Surrogate-model predictions for real and hypothetical materials (not calculations).

Crystal, Space group, System, Theory, Isotopically pure lattice thermal conductivity [W/mK]
monoclinic Pb₂Ni₃F₁₀, "C2/m, #12", at 300 K, ML-r²SCAN+U, 1.24
tetragonal NdMnSbO, "P4/nmm, #129", at 300 K, ML-r²SCAN, 6.2